Approximate values: calculated results with some random noise added.

The approximate DFT-HSE06 conduction band offset (Ge less Si) for the Ge-on-Si(110) heterointerface is -0.04 eV.
Evaluating the conduction offset (film less substrate) for ZrO₂ (100) [P4₂/nmc] on AlGaN₂ (100) [Pmc2₁] [wurtzite (11-20)] with approximate r²SCAN+rVV10 with HSE06 band edges gives -0.85 eV.
What does approximate DFT-r2SCAN give for the segregation energy at the deepest site of nickel containing dissolved bismuth at 550 kelvin? about -1.9 eV.
The short answer is that the approximate DFT-HSE06 binding energy (positive if they attract) (between neutral defects) for a pair made of a zirconium dopant on an aluminum site and a fluorine dopant on an oxygen site (Zr_Al–F_O) in sapphire (Al₂O₃) is about 2.22 eV.
For a system consisting of a pair made of a tin dopant on an indium site and a carbon dopant on a phosphorus site (Sn_In–C_P) in zinc-blende InP (F4̄3m), the approximate DFT-HSE06 binding energy (positive if they attract) (between neutral defects) is 1.97 eV.
When iridium containing dissolved chlorine at 550 kelvin is treated with approximate DFT-r2SCAN, the segregation energy at the deepest site is -2.6 eV.
